Machine-learning estimates, not calculations

When a film of fluorite-type NiSi<sub>2</sub>(111) on cubic GaP(111)B is calculated with ML-estimated r²SCAN+rVV10 (remark: this method failed a lab check: work of separation), the interfacial work of separation is 1.67 J m-2.
We ran ML-estimated r²SCAN+rVV10 on R-3m PdCoO2(01-15) on I4/m Nb4N5(001) and found that its interfacial work of separation is 2.41 J m-2.
We ran ML-estimated r²SCAN+rVV10 on Cd(0001) on Pd2Si(10−11) (Fe2P structure) (remark: this method has passed no lab check, and failed one on pairs that react) and found that its interfacial work of separation is 1.95 J m-2.
When a film of fcc Pt(100) on cubic ThN(111) is calculated with ML-estimated r²SCAN+rVV10, the interfacial work of separation is 5.72 J m-2.
When a film of hexagonal ZrB<sub>2</sub>(11-20) on monoclinic Pd<sub>5</sub>B<sub>2</sub>(100) is calculated with ML-estimated r²SCAN+rVV10, the interfacial work of separation is 3.68 J m-2.
When a film of orthorhombic BaTiO<sub>3</sub>(100) on cubic SrZrO<sub>3</sub>(100) is calculated with ML-estimated r²SCAN+rVV10, the interfacial work of separation is 3.13 J m-2.
We ran ML-estimated r²SCAN+rVV10 on P63/mmc Ti(10-10) on R-3m MoB2(10-14) and found that its interfacial work of separation is 5.32 J m-2.
We ran ML-estimated r²SCAN+rVV10 on a film of cubic CdTe(100) on tetragonal Na<sub>2</sub>HgO<sub>2</sub>(001) and found that its interfacial work of separation is 0.37 J m-2.